Predictions of a model fitted to DFT for possibly hypothetical materials.

We ran ML-r²SCAN+rVV10 on amorphous La53Al47 oxide (remark: a learned potential made the glass) and found that its Young's modulus is 91 GPa.
We ran ML-r²SCAN+U on AlAs$_3$O$_9$ [C2/c] and found that its E$_f$ is -1.70 eV per atom.
We ran ML-HSE06 on the (10-10) surface of Ba2Mo2F11 [P32] (from the bulk band edges) and found that its E$_{vac}$ − E$_{VBM}$ is 6.08 eV.
When sodium niobate [R3m] is calculated with ML-DD-RSH-CAM, the predicted E$_g$ is 4.90 eV.
When a-Al$_2$O$_3$ with a crystalline TiZrN$_2$ metal gate is calculated with ML-r2SCAN (remark: a learned potential made the glass; this method failed a lab check), the effective work function of the metal on the dielectric is 3.21 eV.
When Ca(111) on scheelite-type LiYF$_4$(112) is calculated with ML-r²SCAN+rVV10 (remark: this method failed a lab check), the W$_{sep}$ is 0.62 J/m2.
When Ce$_6$Po$_{10}$S$_5$ [P4/m] is calculated with ML-r²SCAN+rVV10, the rigidity modulus is 26.5 GPa.
When a TaNi$_2$Ga contact to Si(100), with segregated F is calculated with ML-r2SCAN, the interface energy is -0.15 J/m2.
When a K$_3$SbSeO$_3$(10$\bar{1}$1) slab [R3c] is calculated with ML-r2SCAN, the surface formation energy is 0.31 J/m2.
We ran ML-r2SCAN on the (0001) surface of NiAs3S6 [R-3] and found that its vacuum work function is 5.41 eV.
When In0.5625Al0.4375As/In0.125Al0.75Ga0.125As0.875P0.125 on InP(110) is calculated with ML-HSE06 + SOC (remark: this method failed a lab check), the valence band step from the second layer to the first layer is 0.09 eV.
We ran ML-r²SCAN+rVV10 on Pt(111) on TiAl-ended Ti3AlC(001) (antiperovskite structure) (remark: this method failed a lab check) and found that its W$_{sep}$ is 4.98 J/m2.
When (Ta$_2$O$_5$)$_{0.67}$(La$_2$O$_3$)$_{0.272}$(HfO$_2$)$_{0.058}$ glass is calculated with ML-r²SCAN with HSE06's shift (remark: a learned potential made the glass; this method failed a lab check), the predicted E$_{Tauc}$ is 4.87 eV.
We ran ML-r²SCAN+rVV10 on RbK2LuV2O8 [P-3m1, #164] and found that its predicted E$_g$ is 3.76 eV.
We ran ML-r2SCAN on crystalline Nb3HfC4 on amorphous ZrO2 (remark: a learned potential made the glass; this method failed a lab check) and found that its effective work function of the metal on the dielectric is 4.00 eV.
When a nitrogen monovacancy (V$_{N}$) in CsSr(N$_3$)$_3$ [C2/c] is calculated with ML-DD-RSH-CAM (remark: further charges may be stable), the (0/+1) thermodynamic transition level above the valence band edge is 4.76 eV.
When the sodium zinc scandium selenide NaZn$_4$ScSe$_6$ [R$\bar{3}$m] (temperature: 300) is calculated with ML-r2SCAN, the r2SCAN-BTE orientationally averaged lattice thermal conductivity at 300 K in the isotopically pure limit is 4.3 W/(m·K).
We ran ML-r²SCAN+rVV10 on (ZrO$_2$)$_{0.81}$(Al$_2$O$_3$)$_{0.101}$(Na$_2$O)$_{0.089}$ glass (remark: a learned potential made the glass) and found that its density is 4.81 g/cm³.
We ran ML-r²SCAN with HSE06 band edges on Zr2Cu on GaN(10-10) (remark: this method failed a lab check) and found that its n-SBH is 0.69 eV.
We ran ML-r2SCAN on the (111) surface plane of Ni$_3$PdPt$_{12}$ intermetallic [P4/mmm] and found that its vacuum work function is 5.19 eV.
When HoTl(111) on top of Bi$_2$Te$_3$(0001) is calculated with ML-r²SCAN+rVV10 (remark: this method failed a lab check), the W$_{sep}$ is 1.66 J/m2.
We ran ML-r2SCAN on LaY$_2$Pt intermetallic [Pnma] and found that its E$_f$ is -0.71 eV per atom.
We ran ML-r2SCAN on Ba$_7$Np$_7$Nb$_{21}$Pd$_7$S$_{29}$ [P1] (remark: without LO-TO splitting) and found that its highest optical phonon frequency at Γ is 389 cm-1.
When Mg8Cd3SnTe12 [P1] is calculated with ML-r²SCAN+rVV10, the rigidity modulus is 11.2 GPa.